{"formula": "Ir4SrAs12", "sg": "Im-3, #204", "xc": "ML-r²SCAN", "formation enthalpy [eV/atom]": -0.5}
{"formula": "NpP2IO8", "sg": "P-1", "xc": "ML-r²SCAN", "formation enthalpy [eV/atom]": -2.3}